# Estimates from a network trained on simulations for real and hypothetical materials (not simulated directly)

When the junction between InₓGa₁₋ₓAs (x = 0.375) and GaP₁₋ₓSbₓ (x = 0.5) (substrate: Al₀.₈₇₅Ga₀.₁₂₅P(001)) is calculated with ML-HSE06 + SOC (remark: this method failed a lab check), the conduction band offset of GaP₀.₅Sb₀.₅ with respect to In₀.₃₇₅Ga₀.₆₂₅As is 0.24 eV.

When a FeC₆O₂N₆H₈(20-1) slab (space group C2/m) (from the bulk band edges) is calculated with ML-HSE06 hybrid DFT, the ionisation energy is 5.53 eV.

When Bi2CrOs3O12 (space group Pc) is calculated with ML-r2SCANh, the predicted E_gap is 0.51 eV.

We ran ML-r2SCAN+rVV10 on CeICl₆ (space group P-1) and found that its effective mass of electrons is 18.4 m0.

We ran ML-r2SCAN meta-GGA on YCr₃Al₉ (space group Imm2) and found that its E_f is -0.24 eV atom⁻¹.

We ran ML-r2SCAN with HSE06 band edges on S incorporated on the O sublattice in Sr₆Pd₅O₁₅ (space group C2) (remark: further charges may be stable) and found that its trap level E_t − E_v (+1/0) is 0.58 eV.

We ran ML-r2SCAN+rVV10 on a tantalum diselenide contact to ML WSi₂N₄ and found that its work of adhesion W_adh for rigid separation is 0.31 J m-2.

When the junction between ZnₓCd₁₋ₓSe (x = 0.25) and CdₓMg₁₋ₓSe (x = 0.1875) (substrate: InP(001)) is calculated with ML-HSE06 + SOC (remark: this method failed a lab check), the valence band offset of Zn₀.₂₅Cd₀.₇₅Se with respect to Cd₀.₁₈₇₅Mg₀.₈₁₂₅Se is 0.67 eV.

We ran ML-r2SCAN+rVV10 with HSE06 band edges on monolayer WSi2N4 on Mg(0001) (remark: this method failed a lab check) and found that its electron injection barrier is 0.71 eV.

We ran ML-HSE06 hybrid DFT on Be2SnSe3F2 (space group Pnma) and found that its optical permittivity ε_opt is 4.90.

We ran ML-r2SCAN meta-GGA on the Ga₂AsP(110)–Ir₂Si interface and found that its interface energy E_int is 0.77 J m-2.

We ran ML-r2SCAN+U on the (110) surface of Bi3FeO6 (space group Cmc21) and found that its ionisation energy is 5.42 eV.

We ran ML-r2SCAN+rVV10 with HSE06 band edges on a R32 trinickel diselenide (01-12) contact to I-42m Cu₂HgGeS₄(110) (remark: this method failed a lab check) and found that its electron injection barrier is 0.39 eV.

When the diamond(001)–TiGa₃ interface is calculated with ML-r2SCAN with HSE06 band edges (remark: this method failed a lab check), the electron injection barrier is 3.95 eV.

We ran ML-r2SCAN+rVV10 with HSE06 band edges on a P2₁/m tantalum triselenide (001) contact to R-3m SnSb₂Te₄(0001), fit 2 (remark: this method failed a lab check) and found that its electron injection barrier is 0.34 eV.

We ran ML-r2SCAN+rVV10 on the P-42₁c tetrapalladium sulfide (001)/I4/mmm tungsten disilicide (001) interface, fit 2 (remark: this method failed a lab check) and found that its work of separation per unit area is 4.65 J m-2.

We ran ML-r2SCAN meta-GGA on WSi2 on AlGaAs2(001) and found that its interface energy E_int is 2.10 J m-2.

We ran an ML model of a dielectric-dependent hybrid + SOC on the junction between PbZrₓTi₁₋ₓO₃ (x = 0.25) and lanthanum aluminate (substrate: GdScO₃(001)) (remark: this method failed a lab check) and found that its valence band offset of PbZr₀.₂₅Ti₀.₇₅O₃ with respect to LaAlO₃ is 0.96 eV.

When Al/Ti site exchange in Mn₂TiAl (space group Fm-3m) (charge: 0) is calculated with ML-r2SCAN meta-GGA, the formation energy of a close antisite pair is 0.20 eV.

We ran ML-r2SCAN meta-GGA on Sr and Ge on each other's sites in SrGe2P2 (space group P42mc) (charge: 0) and found that its formation energy of a close antisite pair is 3.36 eV.

We ran ML-DFT (PBEsol) on PtZnSi₄As₃ (space group P1) and found that its predicted E_gap is 0.00 eV.

We ran ML-r2SCAN meta-GGA on a GdPd₂Te₆(201) slab (space group C2/m) and found that its E_vac − E_F is 5.02 eV.

When the Fd-3m gadolinium titanate (100)/Fd-3m silicon(110) interface is calculated with ML-r2SCAN+rVV10 with HSE06 band edges (remark: 4f levels left out), the valence band offset of Gd₂Ti₂O₇ with respect to Si is -3.54 eV.

When amorphous 25.8Bi₂O₃·46.5PbO·27.7BaO is calculated with ML-r2SCAN+rVV10 (remark: a learned potential made the glass), the tensile modulus is 29.6 GPa.